Machine-learning estimates, not calculations

## P21/m TaS3(10-1) on I-42d SiO2(110)
estimated r2SCAN+rVV10 results
remark: this method failed a lab check: work of separation
ideal work of separation: 0.5 J m-2

## Pb(001)/orthorhombic perovskite-type SrSnO₃(001) interface
estimated r2SCAN+rVV10 results
remark: this method failed a lab check: a work of adhesion's change between two substrates
ideal work of separation: 0.8 J m-2

## film of cubic Na(110) on cubic Li(100)
estimated r2SCAN+rVV10 results
ideal work of separation: 0.7 J m-2

## film of cubic SrTiO₃(100) on monoclinic Gd₃BiO₃(100)
estimated r2SCAN+rVV10 results
ideal work of separation: 1.9 J m-2

## film of cubic BaO(100) on tetragonal CuInTe₂(001)
estimated r2SCAN+rVV10 results
ideal work of separation: 0.5 J m-2

## film of cubic TiRe(100) on orthorhombic ScGe₂(010)
estimated r2SCAN+rVV10 results
ideal work of separation: 4.3 J m-2

## Fm-3m Rh(111) on Pmn21 WTe2(001)
estimated r2SCAN+rVV10 results
ideal work of separation: 1.7 J m-2

## film of cubic LuPd(111) on tetragonal MnPt(110)
estimated r2SCAN+rVV10 results
ideal work of separation: 3.3 J m-2

## I4/mmm HfH2(112) on C2/m Ni3Sn4(001)
estimated r2SCAN+rVV10 results
ideal work of separation: 2.1 J m-2

## film of cubic ScPt(110) on cubic ZrMo₂(110)
estimated r2SCAN+rVV10 results
ideal work of separation: 3.4 J m-2

## W(110)/FeB-type TiB(101) interface
estimated r2SCAN+rVV10 results
remark: this method has passed no lab check, and failed one on pairs that react
ideal work of separation: 4.4 J m-2

## film of cubic MgS(100) on tetragonal AuBr(001)
estimated r2SCAN+rVV10 results
ideal work of separation: 0.2 J m-2